ML-r2SCAN predicts that ZrLa2N2Te2 (P2_1) has an estimated band gap of 1.53 eV. ML-r2SCAN predicts that Cs4Rb2W3O6F12 (P21/m) has an estimated band gap of 4.30 eV. ML-r2SCAN gives Sm9Sc6Si15Ni3Pt2 (P-1) (remark: 4f levels left out) an estimated band gap of 0.00 eV. ML-r2SCAN predicts that Hf2Pt2Sn intermetallic (P4_2/mnm) has an estimated band gap of 0.00 eV. ML-r2SCAN gives ScB13C (Ima2) an estimated band gap of 0.72 eV. ML-r2SCAN predicts that MnInGe4 (manganese indium germanide) (P4/nbm) has an estimated band gap of 0.00 eV. ML-r2SCAN+rVV10 predicts that ZrCuRbTe2S (Cmcm) has an estimated band gap of 0.00 eV. ML-r2SCAN+rVV10 predicts that CrTlP2Se5S2 (C2) has an estimated band gap of 1.54 eV. ML-r2SCAN gives Li2Zr2Pd2H (I213) an estimated band gap of 0.00 eV. ML-r2SCAN+rVV10 predicts that KCsN4O3 (P1) has an estimated band gap of 2.45 eV. ML-r2SCAN predicts that La3GaSi3 (Pmm2) has an estimated band gap of 0.00 eV. ML-r2SCAN predicts that ScHfIn intermetallic (I4mm) has an estimated band gap of 0.00 eV.